Predictions of a model fitted to DFT (not calculations):

We ran ML-r2SCAN+rVV10 on Sr₃Bi₆Pd₂Pt₄ (#189) and found that its lowest bare plasma energy over all polarisations is 2.47 eV. We ran ML-DFT-r2SCAN on BGa₆ (#125) and found that its lowest bare plasma energy over all polarisations is 4.96 eV. We ran ML-DFT-r2SCAN on Al₄NbMn (#123) and found that its lowest bare plasma energy over all polarisations is 1.75 eV. When Pt₄Sb₂Te₃ (#25) is calculated with ML-r2SCAN+rVV10, the lowest bare plasma energy over all polarisations is 3.43 eV. We ran ML-DFT-r2SCAN on Ca₃Nb₅Co₃Cu₃Pt₃ (#74) and found that its lowest bare plasma energy over all polarisations is 1.78 eV. We ran ML-DFT-r2SCAN on BaLa₃Zn₈Si₂Au₆ (#156) and found that its lowest bare plasma energy over all polarisations is 1.80 eV. We ran ML-DFT-r2SCAN on Au₂Ga₂Sc (#139) and found that its lowest bare plasma energy over all polarisations is 5.08 eV. We ran ML-DFT-r2SCAN on SrRh4Ga2 (P42/mnm) and found that its lowest bare plasma energy over all polarisations is 2.77 eV. We ran ML-DFT-r2SCAN on Sc₆B₂Te₃Se (#6) and found that its lowest bare plasma energy over all polarisations is 1.30 eV. We ran ML-DFT-r2SCAN on V₂CrAl (#123) and found that its lowest bare plasma energy over all polarisations is 1.66 eV. When LaTa4Zn2 (I4/mmm) is calculated with ML-DFT-r2SCAN, the lowest bare plasma energy over all polarisations is 3.05 eV. We ran ML-DFT-r2SCAN on Pt2SbTe4 (I41/a) and found that its lowest bare plasma energy over all polarisations is 2.40 eV.